| compound | symmetry | method | remark | estimated VBM–CBM gap [eV] |
|---|---|---|---|---|
| Cu₂RuF₆ | R3̄ | ML-HSE | - | 0.9 |
| Mn₆SnPo₄ | I4/mmm | ML-HSE | - | 1.0 |
| Cu₂MnTi₂O₈ | Pmn2₁ | ML-HSE | - | 2.6 |
| ZnTi₃Se₆ | P2₁/m | ML-HSE | - | 0.5 |
| KLiTe₂ | I4̄m2 | ML-HSE | - | 0.9 |
| Tl₂TeRh₂WO₁₂ | Cm | ML-HSE | - | 1.4 |
| C₈H₇BaNO₅ | P1̄ | ML-HSE | - | 4.2 |
| Si₂TeS₃ | Cm | ML-GW (G₀W₀@r2SCAN) | - | 3.6 |
| ZnAs | I4/mmm | ML-HSE | - | 0.1 |
| SnGe₂F₆ | C2/c | an ML model of an optimally tuned hybrid with spin-orbit coupling | - | 6.1 |
| MnCr₂Se₆ | C2/m | ML-HSE | - | 0.0 |
| SmMn₃PtF₁₃ | I4̄ | ML-HSE | 4f levels left out | 3.3 |
| Sc22Tl3In7Se42S3 | Amm2 | an ML model of an optimally tuned hybrid with spin-orbit coupling | - | 2.0 |
| KSc₃Cr₂O₈(OLi)₆ | R3̄m | ML-HSE | - | 3.0 |
| C₅H₁₁MnNO₆ | Pc | ML-HSE | - | 5.4 |
| K4RbLiRh2Cl12 | R3 | ML-HSE | - | 3.3 |
| MgZn₃S₄ | I4̄2m | ML-HSE | - | 3.6 |
| ZnNbF6 | P-1 | ML-G0W0 with spin-orbit coupling | - | 3.6 |
| Li₃Ac₂TaS₂O₁₃ | C2 | ML-HSE | - | 5.8 |
| C₃H₄SrON₃S | P2₁/c | ML-HSE | - | 5.1 |
| Bi5Se7F | Cmcm | ML-HSE | - | 1.2 |
| Y₂Ag₂O₂SeS | P4mm | ML-HSE | - | 2.0 |
| CaScAgTe₂Se | Cmcm | ML-HSE | - | 1.1 |
| NbHf₂S₅Cl | Pm | ML-HSE06+D3 | - | 0.2 |
| Ta₇TlTe₂ | P4/mmm | ML-HSE | - | 0.0 |
| Na2LiY2B3N6 | Pn-3m | ML-HSE | - | 3.3 |
| Sr₃CaSn₆O₁₆ | P3̄m1 | ML-HSE | - | 4.1 |
| K2PoTeO6 | Fm-3m | ML-G0W0 with spin-orbit coupling | - | 2.3 |
| Ag₂GeO₃ | Pnnm | ML-HSE | - | 1.5 |
| Sr₂LaSb₂F₁₇ | P2₁ | ML-HSE | - | 7.1 |
| LaY₅Sb₆ | C2/m | ML-HSE | - | 0.0 |
| Ca₃PtO₄ | Cmmm | ML-HSE | - | 2.8 |